Surrogate-model predictions

Within estimated r2SCAN+rVV10, D0a Cu3Al(021)/rhombohedral KTbS2(0001) (remark: this method failed a lab check: work of separation) is found to have a separation work of 0.4 J/m^2.

orthorhombic YGe3(010)/tetragonal CoGa3(100) was studied in estimated r2SCAN+rVV10, where its separation work equals 2.34 J/m^2.

Pt(111) on top of Ta2C(01−11) (anti-CdI2 structure) was studied in estimated r2SCAN+rVV10 (remark: this method has passed no lab check, and failed one on pairs that react), where its ideal work of separation (W_sep) equals 4.69 J/m^2.

Within estimated r2SCAN+rVV10, orthorhombic IrGe(001)/orthorhombic MoO3(100) (remark: this method failed a lab check: work of separation) is found to have a separation work of 0.84 J/m^2.

Within estimated r2SCAN+rVV10, MgCu2-type HfMo2(100)/face-centered cubic Rh(100) is found to have a separation work of 5.82 J/m^2.

Na(110) on top of WSi2(001) (molybdenum disilicide structure) was studied in estimated r2SCAN+rVV10 (remark: this method has passed no lab check, and failed one on pairs that react), where its ideal work of separation (W_sep) equals 1.54 J/m^2.

CsCl-type HoRh(111)/β-Ta2N(10-10) was studied in estimated r2SCAN+rVV10, where its separation work equals 3.84 J/m^2.

cubic LaMg(110)/tetragonal Ti5Se4(100) was studied in estimated r2SCAN+rVV10, where its separation work equals 1.23 J/m^2.

Within estimated r2SCAN+rVV10, H-phase Ti2AlN(0001)/cubic Fe(110) is found to have a separation work of 5.3 J/m^2.

P63/mmc Zr3Al3C5(0001) on P63/mcm Ta5N6(0001) was studied in estimated r2SCAN+rVV10, where its separation work equals 2.8 J/m^2.

rhombohedral Pt2Te3(0001)/zircon-type CaCrO4(100) was studied in estimated r2SCAN+rVV10 (remark: this method failed a lab check: work of separation), where its separation work equals 0.32 J/m^2.

P6422 TaSi2(10-10) on Pm-3m LaCd(110) was studied in estimated r2SCAN+rVV10, where its separation work equals 2.82 J/m^2.

cubic K2Se(111)/hexagonal BeO(0001)B was studied in estimated r2SCAN+rVV10, where its separation work equals 1.28 J/m^2.

Within estimated r2SCAN+rVV10, tetragonal Mo3B2(110)/hexagonal WS2(0001) (remark: this method failed a lab check: work of separation) is found to have a separation work of 1.4 J/m^2.

Within estimated r2SCAN+rVV10, Fm-3m ZrC(100) on P4/mcc NbTe4(100) is found to have a separation work of 0.85 J/m^2.

Au(111) on top of Zr-terminated CaZrO3(010) (orthorhombic perovskite structure) was studied in estimated r2SCAN+rVV10 (remark: this method failed a lab check: a work of adhesion's change between two substrates), where its ideal work of separation (W_sep) equals 1 J/m^2.